Surrogate-model predictions for known or invented materials (not first-principles results):

compound & symmetry & theory & result \\
\hline
SrP2O6 & P-31m & ML-DFT (r2SCAN) & high-frequency dielectric constant 2.93 \\
Zn2CdSiSe2S2 & P21/c & ML-DFT (r2SCAN) & high-frequency dielectric constant 6.18 \\
Sr3MnH7 (strontium manganese hydride) & P-1 & ML-hybrid DFT (HSE06) & high-frequency dielectric constant 4.22 \\
Be3Al2GeSe4 & C2 & ML-hybrid DFT (HSE06) & high-frequency dielectric constant 6.80 \\
Na15Ca3La2Ta3P22 & Cc & ML-DFT (r2SCAN) & high-frequency dielectric constant 7.03 \\
Cu2O(O2) & P2/c & ML-r²SCAN+U and HSE06 & high-frequency dielectric constant 10.9 \\
BaSc2S4 (barium scandium sulfide) & Pnma & ML-hybrid DFT (HSE06) & high-frequency dielectric constant 6.08 \\
Cs3SrCa3AuF13 & Cm & ML-hybrid DFT (HSE06) & high-frequency dielectric constant 2.25 \\
KTiSnF7 (potassium titanium tin fluoride) & Pmna & ML-PBE0 & high-frequency dielectric constant 2.44 \\
K2LiBP2O8 & P21/c & ML-DFT (r2SCAN) & electronic contribution to the dielectric constant from r2SCAN 2.35 \\
NiFeTlF6 (nickel iron thallium fluoride) & C2 & ML-r²SCAN+U and HSE06 & high-frequency dielectric constant 2.49 \\
CsSi2BO6 & I41/acd & ML-HSE06, on the structure from r²SCAN+rVV10 & ε_∞ (HSE06) 2.53 \\